Surrogate-model predictions

surrogate HSE06 gives a vacancy left by a missing Mg atom adjacent to C occupying one O site in rock-salt MgO an equilibrium binding energy at mid-gap of 1.46 eV.